Values estimated by a neural network for possibly hypothetical materials (not calculations).

We ran ML-r2SCAN on SrZnSn2 [No. 11] and found that its bulk modulus is 46 GPa.

We ran ML-PBEsol + SOC on Gd3ZnInSb2 [No. 65] and found that its resistivity at 300 K is 66 μΩ cm.

When Hf2AlAgPd10 [No. 47] is calculated with ML-r2SCAN, the plasma frequency is 3.5 eV.

We ran ML-r2SCAN+rVV10 on RbPSe6 [No. 166] and found that its electron effective mass is 0.8 m_e.

When the point defect Al_Si in SiS2 [No. 14] (growth conditions giving the lowest defect formation energy) is calculated with ML-r2SCAN+rVV10 with HSE06 band edges (remark: further charges may be stable), the formation energy with Fermi level in mid gap is 0.2 eV.

When amorphous As15Si12Se43Te30 is calculated with an ML model of a learned potential, the density is 4.3 g/cm³.

We ran ML-r2SCAN on Mg4TeS3 [P-43m] and found that its electronic permittivity by r2SCAN is 4.2.

When an amorphous SiO2–HfO2 dielectric stack incorporating a layer of Ta–W–O with cation fractions of 75% Ta and 25% W is calculated with ML-r2SCAN (remark: a learned potential made the glass; this method failed a lab check; the HfO2 is largely crystalline), the threshold shift is -0.23 V.

When amorphous Ca44Ni27Zr15B14 alloy (at.%) is calculated with ML-r2SCAN (remark: a learned potential made the glass), the formation energy is -0.1 eV/atom.

We ran ML-r2SCAN+rVV10 on Ta3ReI9Cl6 [No. 2] and found that its mean lattice thermal conductivity with one isotope of each element at 300 K by the Boltzmann equation in r2SCAN is 0.9 W/(m K).

We ran ML-RPBE on Be11Zn5Ga3Co3Ir3Pd13(0001) surface [No. 166] and found that its adsorption energy of O by RPBE is 0.9 eV.

We ran ML-r2SCAN+rVV10 on rhombohedral Al2O3 (01-12)/HfC (100) (remark: this method failed a lab check) and found that its work of separation is 1.5 J/m².

When GaAs0.9375P0.0625/MgS0.4375Se0.5625 on GaAs(001) is calculated with ML-HSE06 + SOC (remark: this method failed a lab check), the electron barrier from the first layer into the second is 0.4 eV.

When a-Si0.81Al0.19O1.66N0.16 is calculated with ML-r2SCAN+rVV10 (remark: a learned potential made the glass), the Young's modulus is 88 GPa.

We ran an ML model of the study of adsorption in HSE06+D4 (starting from r2SCAN's structures) on the (110) surface of Ti12SiAg4C3 [P2] and found that its adsorption energy of O by HSE06+D4 is -3.3 eV.

We ran ML-r2SCAN with HSE06's shift on a-Ge32Te23Se27S18 (at.%) (remark: a learned potential made the glass; this method failed a lab check) and found that its estimated Tauc gap is 1.1 eV.

When a-Si0.64Al0.29La0.07O1.44N0.25 is calculated with ML-r2SCAN (remark: a learned potential made the glass), the formation energy is -2.7 eV/atom.

When Ba4La3Pa3Fe6Po14O4 [No. 160] is calculated with ML-r2SCAN, quasi-harmonic to first order, the mean linear thermal expansion at 300 K by r2SCAN is 13 10⁻⁶/K.

When Sr2SnO4 [No. 55] is calculated with ML-r2SCANh, the static dielectric constant is 12.

When Y2Ta6Mn3ZnCu3Ni4 [No. 115] is calculated with ML-r2SCAN, the plasma frequency is 2.2 eV.

When SrRu2SiP [No. 107] is calculated with ML-r2SCAN, quasi-harmonic to first order, the mean linear thermal expansion at 300 K by r2SCAN is 9 10⁻⁶/K.

We ran ML-HSE06 on Ti4V5Re6O40 [No. 37] and found that its estimated band gap is 1.3 eV.

When a dilute Cr dopant in Hf [No. 194] is calculated with ML-r2SCAN, the heat of solution from its element is 0.8 eV.

When Si on Nb's site in SrNb2O6 [P-31m] is calculated with ML-HSE06 (remark: further charges may be stable), the transition level above valence band (0/-1) is 1.3 eV.

When Cs4Ca3F10 [No. 139] is calculated with ML-HSE06, the estimated band gap is 8.5 eV.

We ran ML-r2SCAN on La8Co2Ir3 [No. 12] and found that its formation energy is -0.4 eV/atom.

When Zn0.25Cd0.75Se/In0.125Al0.875As on InP(001) is calculated with ML-HSE06 + SOC (remark: this method failed a lab check), the electron barrier from the first layer into the second is 0.8 eV.

We ran ML-r2SCAN on GaAl4P5(011) surface [No. 4] and found that its ionization potential is 5.9 eV.

When a-Ta21Sb34Te18Se27 (at.%) is calculated with ML-r2SCAN with HSE06's shift (remark: a learned potential made the glass; this method failed a lab check), the estimated Tauc gap is 1.1 eV.

We ran ML-HSE06 on Sr4ZrO6(01-12) surface [No. 167] (from the bulk band edges) and found that its ionization potential is 3.6 eV.

We ran ML-r2SCAN with HSE06's shift on amorphous Al90Hf10 oxide (remark: a learned potential made the glass; this method failed a lab check) and found that its estimated Tauc gap is 5.9 eV.

When the point defect Y_Ba in Rb2BaSiTe3S [No. 8] is calculated with ML-r2SCAN+rVV10 with HSE06 band edges (remark: further charges may be stable), the transition level above valence band (+1/0) is 2.0 eV.